crystal  symmetry  case  theory  diffusion barrier [eV]
SrCuSbS3  P21/m  S migration by the interstitial mechanism, path: the easiest  ML-r²SCAN on a learned potential's paths  0.50
Y<sub>2</sub>S<sub>3</sub>  Fddd  yttrium vacancy migration, ion charge: 3, path: the easiest  ML-HSE06 on a learned potential's paths  1.32
HoB12  Fm-3m  B migration by the interstitial mechanism, path: the easiest  ML-r²SCAN on a learned potential's paths  0.54
Ir  Fm-3m  migration of the iridium interstitial, path: the easiest  ML-r²SCAN on a learned potential's paths  0.83
Tb3SbO7  Cmcm  Tb migration by the vacancy mechanism, charge: 3, path: the easiest  ML-r²SCAN on a learned potential's paths  2.54
EuCrClO<sub>3</sub>  P-6m2  migration of the chlorine interstitial, path: the easiest  ML-r²SCAN+rVV10 on a learned potential's paths  0.34
La<sub>2</sub>Te<sub>3</sub>  Fddd  lanthanum vacancy migration, ion charge: 3, path: the easiest  ML-HSE06 on a learned potential's paths  1.21
ScIr4Si2  P42/mnm  Ir migration by the vacancy mechanism, path: the easiest  ML-r²SCAN on a learned potential's paths  2.17